Task: estimate the ML-r²SCAN+U result for Fe2V4O9 (Cc, no. 9).
Answer: energy separation to the next conduction band of the same spin 0.0 eV

Q: What does ML-r²SCAN+U give for Na2NiSnF8 (P2/m, no. 10)?
A: The energy separation to the next conduction band of the same spin is 0.9 eV.

Q: What does ML-r²SCAN+U give for LiMgCo3Cu3O8 (C2/m, no. 12)?
A: The energy separation to the next conduction band of the same spin is 0.1 eV.

Q: What does ML-r²SCAN+rVV10 give for C5F3CuN5O2 (C2/c, no. 15)?
A: The energy separation to the next conduction band of the same spin is 0.0 eV.

Q: What does ML-r²SCAN+U give for Na3Tl4FeNi6F22 (P-1, no. 2)?
A: The energy separation to the next conduction band of the same spin is 0.0 eV.

Task: estimate the ML-DFT-r2SCAN result for Ba3InRu2O9 (P63/mmc).
Answer: energy separation to the next conduction band of the same spin 0.0 eV

Task: estimate the ML-DFT-r2SCAN result for Tl3YCr2S6 (P1).
Answer: energy separation to the next conduction band of the same spin 0.2 eV

Task: estimate the ML-r²SCAN+U result for RbCoF4 (P2_1/c, no. 14).
Answer: energy separation to the next conduction band of the same spin 0.0 eV

Task: estimate the ML-DFT-r2SCAN result for cerium oxyselenide (I4/mmm, no. 139).
Answer: energy separation to the next conduction band of the same spin 0.1 eV

Task: estimate the ML-r²SCAN+rVV10 result for NaCu(SO4)(OH) (P-1, no. 2).
Answer: energy separation to the next conduction band of the same spin 0.5 eV

Task: estimate the ML-r²SCAN+rVV10 result for CeSbBr6 (C2, no. 5).
Answer: energy separation to the next conduction band of the same spin 0.0 eV

Task: estimate the ML-r²SCAN+rVV10 result for Rb3LaIn3CuTe12O2 (P-1, no. 2).
Answer: energy separation to the next conduction band of the same spin 0.0 eV

Task: estimate the ML-DFT-r2SCAN result for EuSmSb2O8 (P4/mmm, no. 123).
Answer: energy separation to the next conduction band of the same spin 0.1 eV

Q: What does ML-r²SCAN+rVV10 give for half-Heusler GdPdBi?
A: The energy separation to the next conduction band of the same spin is 0.6 eV.

Task: estimate the ML-r²SCAN+U result for MnWO3F2 (Cmcm, no. 63).
Answer: energy separation to the next conduction band of the same spin 0.0 eV

Task: estimate the ML-r²SCAN+U+rVV10 result for Cu2TiF8 (P-1, no. 2).
Answer: energy separation to the next conduction band of the same spin 0.1 eV

Q: What does ML-DFT-r2SCAN give for Ca2La10Ta3RuO27 (P2_1, no. 4)?
A: The energy separation to the next conduction band of the same spin is 0.0 eV.

Q: What does ML-DFT-r2SCAN give for Sr2Sc2Cu2O7 (Ima2, no. 46)?
A: The energy separation to the next conduction band of the same spin is 0.0 eV.

Q: What does ML-r²SCAN+U give for CrNpO3 (Pm-3m, no. 221)?
A: The energy separation to the next conduction band of the same spin is 0.1 eV.

Q: What does ML-DFT-r2SCAN give for Dy2UN4 (Pbam, no. 55)?
A: The energy separation to the next conduction band of the same spin is 0.0 eV.

Q: What does ML-r²SCAN+U give for Cs3V(AsO4)2 (P-3m1, no. 164)?
A: The energy separation to the next conduction band of the same spin is 1.2 eV.

Task: estimate the ML-r²SCAN+U+rVV10 result for MnGe2Br6 (C2/m, no. 12).
Answer: energy separation to the next conduction band of the same spin 0.2 eV

Task: estimate the ML-r²SCAN+U result for RbMnPO4 (P2_1, no. 4).
Answer: energy separation to the next conduction band of the same spin 1.0 eV

Q: What does ML-r²SCAN+U give for LiBa4Np3O12 (R-3)?
A: The energy separation to the next conduction band of the same spin is 0.0 eV.

Task: estimate the ML-DFT-r2SCAN result for SrVN2 (P2_1/c, no. 14).
Answer: energy separation to the next conduction band of the same spin 0.0 eV

Task: estimate the ML-r²SCAN+U result for LaMoO4 (Cmcm, no. 63).
Answer: energy separation to the next conduction band of the same spin 0.1 eV

Task: estimate the ML-r²SCAN+U+rVV10 result for MnGa2Br2Cl6 (C2/m, no. 12).
Answer: energy separation to the next conduction band of the same spin 0.4 eV

Task: estimate the ML-r²SCAN+rVV10 result for RbRuH2Cl8 (C2/m, no. 12).
Answer: energy separation to the next conduction band of the same spin 0.1 eV

Q: What does ML-DFT-r2SCAN give for SrAg2CuV2O8 (P-1)?
A: The energy separation to the next conduction band of the same spin is 0.3 eV.

Q: What does ML-r²SCAN+U give for AgFeO(SeO3) (P2_12_12_1, no. 19)?
A: The energy separation to the next conduction band of the same spin is 0.0 eV.

Task: estimate the ML-DFT-r2SCAN result for V3Bi4IrO12 (R3).
Answer: energy separation to the next conduction band of the same spin 0.1 eV

Task: estimate the ML-r²SCAN+rVV10 result for P4H12Cu2F4Ti2O4 (C2/c, no. 15).
Answer: energy separation to the next conduction band of the same spin 0.0 eV